Estimates, from a fitted model

For each compound: ML-estimated melting point T_m [K]; ML-estimated volume per atom [Å³]
GaLu, 1613 22.4
SrS<sub>2</sub>H<sub>2</sub> (Pnma, No. 62), 802 20.1
K<sub>2</sub>In<sub>3</sub>Se<sub>2</sub>, 839 31.5
SnMn<sub>3</sub>Cs<sub>3</sub>F<sub>13</sub>, 1032 17.32
Cu<sub>5</sub>Te<sub>3</sub>, 1118 19.52
Cs1.71Rb0.29, 303 107.9
F<sub>2</sub>, 78.0 15.15
Co<sub>5</sub>Ge<sub>3</sub>, 1326 12.10
W<sub>2</sub>SnO<sub>6</sub> (C2/c, No. 15), 1399 13.15
K<sub>2</sub>SiAs<sub>2</sub>S<sub>6</sub>, 775 25.5
Cs<sub>2</sub>GdCl<sub>5</sub>, 1002 34.3
Li2TiCl6, 635 21.6
NbY, 1775 24.2
RhBr3, 730 25.5
ordered Cd<sub>0.75</sub>Zn<sub>0.25</sub>Te, 1284 31.9
BaFeSiN3, 1760 14.14
Cu0.3Ag0.7I, 724 32.2
I-42m CdAlGaTe4, 1135 31.4
IrSc<sub>2</sub>, 1800 19.56
Ge<sub>2</sub>Mo<sub>2</sub>Se<sub>5</sub>S<sub>3</sub>, 1094 21.7
rhenium tribromide (ReBr<sub>3</sub>), 579 29.8
Hf3SnH27Ru3C11, 618 9.73
Bi<sub>2</sub>RbF<sub>7</sub>, 916 16.43
I41/a LiTcO4, 719 12.84